The (01-11) surface of Zn5O4 in P3m1 was studied in ML-r2SCAN, where its specific surface energy equals 0.87 J m-2. the (113) BaAu<sub>3</sub>Al<sub>5</sub> surface in Cmcm, orthorhombic was studied in ML-r2SCAN, where its specific surface energy equals 1.03 J m-2. Within ML-r2SCAN, the (101) SrIr<sub>3</sub>Pt<sub>6</sub>Pb<sub>2</sub>O<sub>12</sub> surface in Pmmm, orthorhombic is found to have a specific surface energy of 1.12 J m-2. the (0001) GaAlTeSe surface in P6<sub>3</sub>mc, hexagonal was studied in ML-r2SCAN+rVV10, where its specific surface energy equals 0.11 J m-2.